Machine-learning estimates, not calculations

Crystal & Method & Work of separation [J/m²] \\
\hline
trititanium aluminide (10$\bar{1}$0) [P6$_{3}$/mmc] with a dititanium nitride (110) [P4$_{2}$/mnm] overlayer & surrogate r2SCAN+rVV10 & 3.7 \\
IrGe$_{4}$(0001) [P3$_{1}$21] with a copper(II) sulfide (0001) [P6$_{3}$/mmc] overlayer & surrogate r2SCAN+rVV10 & 1.4 \\